compound & symmetry & system & functional & result \\
\hline
Mo$_3$Al$_2$O$_{12}$(100) surface & Cmm2 & - & an ML model of the study of adsorption in HSE06 (starting from r²SCAN's structures) & adsorption energy of CO by HSE06 -0.47 eV \\
Pd2InS3 & P-3m1 & (0001) surface & ML-r2SCAN meta-GGA & adsorption energy of NH3 by r2SCAN -0.73 eV \\
Y$_3$Zr$_2$Ge(10$\bar{1}$2) surface & P6$_3$/mmc & - & ML-r2SCAN meta-GGA & adsorption energy of N by r2SCAN -3.28 eV \\
Zn$_5$Ru(010) surface & Cmmm & - & ML-r2SCAN meta-GGA & adsorption energy of H by r2SCAN -0.21 eV \\